Learned estimates of DFT results (not calculations)

Am₃Ni₆In₂(310) in Im3̄m, no. 229; ML-r2SCAN; work function Φ 3.27 eV